Learned estimates of DFT results for possibly hypothetical materials

compound; symmetry; functional; direct absorption coefficient at 589 nm [per μm]
RbMgH3; Pmmn; ML-r²SCAN shifted to the HSE06 gap; 0.0
Fr2PbUO6; Fm-3m; ML-r²SCAN shifted to the HSE06 gap + SOC; 0.1
Cs1 P2 S7 Sc1; C2; ML-r²SCAN shifted to the HSE06 gap; 0.0
Mo2 O8 Tl1 Y1; P-3m1; ML-r²SCAN shifted to the HSE06 gap; 0.0
Ac1 Mg1 N4 Tc1; P21/m; ML-r²SCAN shifted to the HSE06 gap; 0.0
As3 Cu2 Dy2 O18 Ta1 Tl2; P-1; ML-r²SCAN+U shifted to the HSE06 gap; 0.0
Fe1 Mo2 O8 Sr1; C2/m; ML-r²SCAN+U shifted to the HSE06 gap; 0.1
Cs1 H6 Os1 Rb2; P-43n; ML-r²SCAN shifted to the HSE06 gap; 0.0
C12H24BrNaO6; R-3; ML-r²SCAN+rVV10 shifted to the HSE06 gap; 0.0
F4 O2 Rb2 W1; P-1; ML-r²SCAN shifted to the HSE06 gap; 0.0
Pb2ZnF6; Cmce; ML-r²SCAN shifted to the HSE06 gap; 0.0
H20 Ir1 N10 P6; P-1; ML-r²SCAN+rVV10 shifted to the HSE06 gap; 0.1
B4 K2 O7; P-1; ML-r²SCAN shifted to the HSE06 gap; 0.0
Ga2 Te5; Cc; ML-r²SCAN+rVV10 shifted to the HSE06 gap; 26.2
As1 C2 Sr2; C2/m; ML-r²SCAN shifted to the HSE06 gap; 15.2
H2 K4 Se1; R3m; ML-r²SCAN+rVV10 shifted to the HSE06 gap; 0.0